Machine-learned estimates follow: all values approximate what the named method would give, and none is a calculation or measurement. Some random noise has been added.

Within ML-estimated HSE06, the binding energy (separated minus paired, all defects neutral) for Co occupying one Sr site in the first coordination shell of a single Ge atom replacing Sr in SrTiO3 comes to 0.20 eV.
Question: For the TiN(001)/MgTiO3(10-14) (ilmenite structure) stack with Mg at an areal density of 12.5 nm^-2 between the layers (remark: this method failed a lab check: a work of adhesion's change between two substrates), what is the relaxed adhesion energy (work per area to split the interface, minimized over which surface keeps the impurity) in ML-estimated r2SCAN+rVV10? Answer: about 0.9 J/m².
Within ML-estimated HSE06, the binding energy (drop in energy from two distant neutral defects to one neutral pair) for a single Au interstitial directly beside the Nb-on-Be substitution in BeO comes to 2.63 eV.
For Cl at an interstitial site and Mo at an interstitial site in adjacent positions in the SrTiO3 lattice, ML-estimated HSE06 gives the binding energy (separated minus paired, all defects neutral) as about 3.3 eV.
The ML-estimated r2SCAN dopant segregation energy (best interface site relative to the semiconductor interior, negative if the interface is preferred) for Be at a site normally held by Ge at the interface between WNi4 and Ge(111) (remark: an idealized interface) is -0.7 eV.
If ML-estimated HSE06 is used for the nearest-neighbour pair of one O atom in place of a host As atom and the La-on-B substitution in BAs (F-43m) (remark: all defects neutral), the resulting defect-pair binding energy is 3.81 eV.
Our ML-estimated HSE06 estimate of the defect binding energy (pair and separate parts all uncharged, positive means bound) for a complex of a single vanadium interstitial and the Mo interstitial at nearest-neighbour separation in silicon is 0.8 eV.
Q: What is the ML-estimated HSE06 binding energy for the nearest-neighbour configuration of the Ag-on-Ge substitution and an interstitial Li atom in SiGe, ordered as zinc blende (the real alloy is random) (remark: all defects neutral)? A: about 1.2 eV.
